Surrogate-model predictions

| Compound | Method | Remark | Result |
|---|---|---|---|
| ZnSiN<sub>2</sub>(010)/K<sub>2</sub>S<sub>3</sub>(010) stack | surrogate r2SCAN+rVV10 | - | work per unit area to separate the interface into two free surfaces 0.95 J m-2 |
| NbRu(101)/ScPdSb(100) stack | surrogate r2SCAN+rVV10 | this method failed a lab check: work of separation | work per unit area to separate the interface into two free surfaces 2.52 J m-2 |
| Nb(110)/FeSe<sub>2</sub>(101) stack | surrogate r2SCAN+rVV10 | this method failed a lab check: work of separation | work per unit area to separate the interface into two free surfaces 3.06 J m-2 |
| CuZn(110) on LiCl(110) (rock salt structure) | surrogate r2SCAN+rVV10 | this method failed a lab check: a work of adhesion's change between two substrates | reversible work per unit area to separate the interface into two free surfaces 0.41 J m-2 |
| R-3m CuFeO2(01-12) on F-43m InAs(100) | surrogate r2SCAN+rVV10 | - | work per unit area to separate the interface into two free surfaces 0.91 J m-2 |
| P213 CoSi(100) on I4/mcm W2B(101) | surrogate r2SCAN+rVV10 | - | work per unit area to separate the interface into two free surfaces 4.75 J m-2 |
| interface between La(001) and Sc-ended ScB<sub>2</sub>(0001) | surrogate r2SCAN+rVV10 | this method has passed no lab check, and failed one on pairs that react | reversible work per unit area to separate the interface into two free surfaces 1.9 J m-2 |
| Ti<sub>2</sub>AlN(0001)/VNi<sub>3</sub>(001) stack | surrogate r2SCAN+rVV10 | - | work per unit area to separate the interface into two free surfaces 5.8 J m-2 |
| Pt<sub>5</sub>Se<sub>4</sub>(001)/La<sub>2</sub>SiO<sub>5</sub>(010) stack | surrogate r2SCAN+rVV10 | this method failed a lab check: work of separation | work per unit area to separate the interface into two free surfaces 0.69 J m-2 |
| YbSi<sub>2</sub>(11-20)/Pt<sub>6</sub>Si<sub>5</sub>(001) stack | surrogate r2SCAN+rVV10 | - | work per unit area to separate the interface into two free surfaces 2.44 J m-2 |
| Fm-3m Ir(100) on Pnma BaCO3(001) | surrogate r2SCAN+rVV10 | this method failed a lab check: work of separation | work per unit area to separate the interface into two free surfaces 0.46 J m-2 |
| TiAl<sub>3</sub>(001)/TbHg(111) stack | surrogate r2SCAN+rVV10 | - | work per unit area to separate the interface into two free surfaces 2.62 J m-2 |